Compound  Space group  Case  Theory  Remark  Result
Ta₂N(10-10) (P-31m) on MgGeAs₂(001) (I-42d)  -  -  ML-r2SCAN+rVV10 with HSE06 band edges  this method failed a lab check  n-SBH 0.92 eV
Li₄Sc₃PuSe₈  R-3m  Se_Sc, in the growth environment that most promotes this defect  ML-r2SCAN+rVV10 with HSE06 band edges  further charges may be stable  formation energy (EF = Eg/2) 1.87 eV
LaTe(100) (Fm-3m) on Lu₂Ti₂O₇(100) (Fd-3m)  -  -  ML-r2SCAN+rVV10 with HSE06 band edges  this method failed a lab check  n-SBH 0.41 eV
interface between Hf₂Au and 3C-SiC(110)  -  -  ML-r2SCAN with HSE06 band edges  this method failed a lab check  n-SBH 0.40 eV
(101) AlZrN₂ surface  P4/mmm  -  ML-DFT (r2SCAN)  -  work function φ 2.80 eV
Pd2AgAl8  C2/m  (001) surface  ML-DFT (r2SCAN)  -  work function φ 4.41 eV
interface of Sr₀.₅Pb₀.₅Zr₀.₇₅Ti₀.₂₅O₃ with Y₀.₅Bi₀.₅Al₀.₂₅Sc₀.₇₅O₃ grown on GdScO₃(001)  -  -  an ML model of a dielectric-dependent hybrid + spin-orbit coupling  this method failed a lab check  valence band offset ΔEv (positive if lower in Y₀.₅Bi₀.₅Al₀.₂₅Sc₀.₇₅O₃) -0.04 eV
SiS₂  P2₁/c  Fe_Si  an ML model of the study of a defect (r2SCAN+rVV10, against HSE06's band edges, with one trapped carrier's self-interaction removed)  further charges may be stable  ΔHf of the defect at EF = E_VBM + Eg/2 in its most favorable growth limit 0.92 eV